Properties predicted by machine learning for possibly hypothetical materials (not first-principles results):

Within ML-DFT-HSE06, the (010) face of Ag₂HgSnS₄ [Pc, #7] (from the bulk band edges) is found to have a conduction band minimum below the vacuum level of 5.15 eV.
a film of hexagonal InGaO₃(0001) on tetragonal SrMoO₄(001) was studied in ML-r²SCAN+rVV10, where its shortest distance across the interface equals 1.98 Å.
Within ML-DFT-HSE06, BaLaAl₂In₂Se₄ [R3̄m, #166] is found to have a predicted minimum direct band gap with spin-orbit coupling of 1.14 eV.
Within ML-DFT-r2SCAN, CaMg3In3Ir2 [F-43m] is found to have an interband imaginary permittivity ε″ at 1.5 eV of 18.7.
Sb₂TiSe₄ [P6₃mc, #186] was studied in ML-DFT-r2SCAN, where its C11 equals 87 GPa.
Within ML-DFT-r2SCAN, Er₂MoO₆ [C2/c, #15] (calculated at 300 K) is found to have a phonon frequency at which cumulative κ_lat reaches 90% of the total of 223 cm⁻¹.
Ta₂MnV₄O₁₆ [Cmcm, #63] was studied in ML-r²SCAN+U, where its energy advantage of parallel spin alignment over the best alternative arrangement equals -1 meV per magnetic atom.
CaYO₂F [R3m, #160] was studied in ML-DFT-r2SCAN, where its C44 equals 42.0 GPa.
Within ML-DFT-r2SCAN, Co₂Rh₂N₃ [C2/m, #12] is found to have a cell volume per atom of 10.15 Å^3/atom.
Nb35V5Rh8 [Cmmm] was studied in ML-DFT-r2SCAN, where its C33 equals 305 GPa.
La₇Y₈Al₁₆BiO₄₈ [P1̄, #2] was studied in ML-r²SCAN+U, where its predicted SOC-corrected band gap equals 3.78 eV.
Nb3VCd4 [Cm] was studied in ML-DFT-r2SCAN, where its interband imaginary permittivity ε″ at 0.5 eV equals 69.